arsenic-antimony-selenium-sulfur glass (25 at.% As, 6 at.% Sb, 32 at.% Se and 37 at.% S) by ML-r2SCAN+rVV10 (remark: a learned potential made the glass) → formation energy E_f 0.0 eV per atom
MoTa2Y (space group No. 129) by ML-DFT (r2SCAN) → formation energy from the elements 0.0 eV per atom
amorphous Dy0.8Si0.2O1.6 on Ge by ML-r2SCAN with hybrid band edges (remark: a learned potential made the glass; this method failed a lab check; 4f levels left out) → conduction band discontinuity (barrier for electrons) 2.9 eV
I2Y (space group No. 160) by ML-hybrid DFT (HSE06) → estimated band gap 0.7 eV
KCu3S2 (space group C2/m), neutral K vacancy, K-rich by ML-DFT (r2SCAN) → defect formation enthalpy ΔHf 2.0 eV
Ba/Hf-doped WO3 glass (12 cation % Ba and 9 cation % Hf) by ML-r2SCAN+rVV10 (remark: a learned potential made the glass) → formation energy E_f -2.5 eV per atom
FGe4Os2(311) slab (space group No. 227) by ML-DFT (r2SCAN) → surface energy γ 0.9 J/m²
AuGa4Pd2 (space group No. 12), neutral Au vacancy, Au-rich by ML-DFT (r2SCAN) → defect formation enthalpy ΔHf 1.1 eV
CaInSe3 (space group No. 148) by ML-hybrid DFT (HSE06) → formation energy from the elements -1.1 eV per atom
Ba3Ho4O25S2Si5 (space group No. 11), Zr substitutional on Ho by ML-hybrid DFT (HSE06) (remark: further charges may be stable; 4f levels left out) → (0/+) defect level above the top of the valence band 5.2 eV
LaTaO4(001) (P21/c) grown on Al2O3(0001) (R-3c) by ML-r2SCAN+rVV10 with HSE06 band edges → barrier height for holes going from LaTaO4 to Al2O3 0.3 eV
niobium-germanium-arsenic-selenium glass (8 at.% Nb, 9 at.% Ge, 11 at.% As and 72 at.% Se) by ML-r2SCAN+rVV10 (remark: a learned potential made the glass) → formation energy E_f -0.2 eV per atom
LaC2 on diamond(111) by ML-r2SCAN with HSE06 band edges (remark: this method failed a lab check) → n-SBH 4.1 eV
Ba2LiZnGa5Au5 (space group Cmmm) by ML-DFT (r2SCAN) → K0 69 GPa
Ba3Cr on amorphous Al2O3 by ML-DFT (r2SCAN) (remark: a learned potential made the glass) → work of separation with slabs frozen at the interface geometry 2.5 J/m²
Hf-Mg-Te-O glass (cation ratio Hf:Mg:Te = 64:26:10) by ML-r2SCAN+rVV10 (remark: a learned potential made the glass) → volumetric mass density 7.8 g/cm³
iridium-nitrogen-hydrogen glass (27 at.% Ir, 64 at.% N and 9 at.% H, 2.869 g/cc) by ML-r2SCAN+rVV10 (remark: a learned potential made the glass) → E-modulus 284 GPa
PrGaO3 (space group Pnma), at 300 K by ML-DFT (r2SCAN) → lattice thermal conductivity without isotope scattering 6 W/m-K
Re(10-10)/1L-ZrSe2 junction by ML-r2SCAN+rVV10 → unrelaxed interfacial cleavage energy 1.9 J/m²
LaInO3(001) (Pnma) grown on BiVO4(010) (Pbcn) by ML-r2SCAN+rVV10 with HSE06 band edges → barrier height for holes going from LaInO3 to BiVO4 0.3 eV
ZnSe/GaAs0.875P0.125 on GaAs(110) by ML-HSE06 with spin–orbit coupling (remark: this method failed a lab check) → barrier height for electrons going from ZnSe to GaAs0.875P0.125 0.0 eV
Si-Sc-Mg-O glass (cation ratio Si:Sc:Mg = 75:16:9) by ML-DFT (r2SCAN) (remark: a learned potential made the glass) → energy of formation -3.0 eV per atom
Sr2BSbN4 (space group I-4) by ML-DFT (r2SCAN) → estimated band gap 2.5 eV
interface of β-Al0.75Ga1.25O3 with β-Al0.75In0.25GaO3, coherently strained to (010)-oriented β-In0.25Ga1.75O3 by an ML model of a dielectric-dependent hybrid with spin–orbit coupling (remark: this method failed a lab check) → barrier height for electrons going from β-Al0.75Ga1.25O3 to β-Al0.75In0.25GaO3 -0.2 eV
Mo3Si deposited on SiO2 by ML-DFT (r2SCAN) (remark: a learned potential made the glass) → work of separation with slabs frozen at the interface geometry 1.1 J/m²
Zn(0001)/1L-MoSe2 junction by ML-r2SCAN+rVV10 with HSE06 band edges (remark: this method failed a lab check) → n-SBH 0.6 eV
CdPdF6 (space group R-3), Cd and Pd on each other's sites, charge: 0 by ML-DFT (r2SCAN) → ΔE for site exchange of a nearby atom pair 3.0 eV
CoLa2Ru3(02-21) slab (space group No. 166) by ML-DFT (r2SCAN) → vacuum work function 3.0 eV
Ca21.6Hf14.8Zr5.9O46.7N11 glass by ML-r2SCAN with HSE06's shift (remark: a learned potential made the glass; this method failed a lab check) → estimated Tauc band gap 3.9 eV
GeSe(100) (Pnma) grown on Si(111) (Fd-3m), lattice match 2 by ML-r2SCAN+rVV10 with HSE06 band edges → barrier height for holes going from GeSe to Si -0.2 eV
As impurity in Cu at T = 650 K by ML-DFT (r2SCAN) → grain boundary segregation free energy -0.6 eV
Fe(110) on LaB6(111) (calcium hexaboride structure) by ML-r2SCAN+rVV10 (remark: this method failed a lab check) → work of separation 2.9 J/m²